formula; method; conduction-band edge of the film above that of the substrate [eV]
trigonal MgCl₂ (0001) on cubic ScNiSb (100); ML-r²SCAN+rVV10 with HSE06 band edges; 0.8
P21/c ZnAs2(100) on P42/mnm TiO2(101); ML-r²SCAN+rVV10 with HSE06 band edges; 0.3